Values estimated by a neural network for materials that may not exist (not first-principles results):

| crystal | symmetry | theory | result |
|---|---|---|---|
| HfHg | P4/nmm | ML-r²SCAN | mean linear CTE at 300 K 12 ppm/°C |
| Sm9Ga6Fe10Co2 | P4 | ML-r2SCAN, quasi-harmonic to first order | mean linear thermal expansion coefficient at 300 K from r2SCAN 12 ppm/°C |
| Al2V2CrSn4O3 | P4/nmm | ML-r2SCAN, quasi-harmonic to first order | mean linear thermal expansion coefficient at 300 K from r2SCAN 14 ppm/°C |
| RhZn2Ga | P21/m | ML-r2SCAN, quasi-harmonic to first order | mean linear thermal expansion coefficient at 300 K from r2SCAN 15 ppm/°C |